Surrogate-model predictions for real and hypothetical materials:

| Crystal | Space group | Case | Method | Ionisation energy [eV] |
|---|---|---|---|---|
| Mn3Si6O16 | P-1 | (110) surface | ML-r²SCAN+U | 6.35 |
| Li4Sr3Si2N6 | #2 | (100) surface | ML-r2SCAN | 2.20 |
| Ba3TiO5 | R3c | (11-20) surface | ML-r²SCAN+U | 3.44 |
| GaGe2TaO8 | Pc | (010) surface | ML-r2SCAN | 7.94 |
| K5Hg2PBr5Cl2 | Cm | (001) surface | ML-r²SCAN+rVV10 | 4.83 |
| BaCaAgBi | F-43m | (100) surface | ML-r²SCAN+rVV10 | 3.03 |
| Sr2In5P5 | #62 | (102) surface | ML-r²SCAN+rVV10 | 3.70 |
| Ba10Sn7O24 | C2 | (001) surface | ML-r2SCAN | 3.95 |
| K3SiO | C2/m | (011) surface | ML-r²SCAN+rVV10 | 2.00 |
| AcBiO2Te | #63 | (110) surface | ML-r²SCAN+rVV10 | 4.57 |
| CdBeTe2 | #115 | (112) surface | ML-r²SCAN+rVV10 | 5.48 |
| Lu2Te4O11 | #15 | (021) surface | ML-r2SCAN | 6.15 |